# Machine-learning estimates for possibly hypothetical materials

We ran ML-HSE06 with spin–orbit coupling on the Ge/InAlAs (In content 37.5%) interface, coherently strained to (110)-oriented GaAs (remark: this method failed a lab check) and found that its hole barrier from the first layer into the second is 0.75 eV.